# Values estimated by a neural network for real and hypothetical materials (not calculations)

| Crystal | Space group | Method | Electronic contribution to the dielectric constant from r2SCAN |
|---|---|---|---|
| LiBiO2 | R-3m, rhombohedral | ML-r²SCAN | 5.98 |